Estimates for ideal, clean interfaces

surrogate r²SCAN+rVV10 predicts that TiTe2(0001)/MoP(10-11) has a work per unit area to separate the interface into two free surfaces of 1.19 J/m^2.
surrogate r²SCAN+rVV10 gives Sr(10-10)/CaTiSiO5(100) (remark: this method failed a lab check: work of separation) a work per unit area to separate the interface into two free surfaces of 1.06 J/m^2.
surrogate r²SCAN+rVV10 gives Rh(100)/Ta2N(0001) a work per unit area to separate the interface into two free surfaces of 6.99 J/m^2.
surrogate r²SCAN+rVV10 gives a film of Cu(001) on CeO2(110) (remark: this method failed a lab check: a work of adhesion's change between two substrates) a reversible work per unit area to separate the interface into two free surfaces of 1.3 J/m^2.
surrogate r²SCAN+rVV10 gives Cu(111)/TiB(001) a work per unit area to separate the interface into two free surfaces of 3.56 J/m^2.
surrogate r²SCAN+rVV10 gives RuB2(100)/ScB2(10-11) a work per unit area to separate the interface into two free surfaces of 3.54 J/m^2.
surrogate r²SCAN+rVV10 predicts that Pm-3m BaMoO3(110) on Pm-3m Ti3InN(110) has a work per unit area to separate the interface into two free surfaces of 3.38 J/m^2.
surrogate r²SCAN+rVV10 gives Im-3m K(110) on P-3m1 MgAl2C2(0001) (remark: this method failed a lab check: work of separation) a work per unit area to separate the interface into two free surfaces of 0.3 J/m^2.
surrogate r²SCAN+rVV10 predicts that SrMg(100)/NbSi2(0001) has a work per unit area to separate the interface into two free surfaces of 2 J/m^2.
surrogate r²SCAN+rVV10 predicts that TiNiSn(110)/Sr2In2O5(100) has a work per unit area to separate the interface into two free surfaces of 2.81 J/m^2.
surrogate r²SCAN+rVV10 predicts that P-3m1 BaMg2P2(0001) on Pca21 ZrO2(100) has a work per unit area to separate the interface into two free surfaces of 1.34 J/m^2.
surrogate r²SCAN+rVV10 predicts that HfGe2(021)/Nb3Ge(100) has a work per unit area to separate the interface into two free surfaces of 3.23 J/m^2.